{"formula": "1L-WSi2N4 supported on ZrN(100)", "xc": "ML-r2SCAN+rVV10", "ideal work of separation (unrelaxed) [J/m2]": 0.61}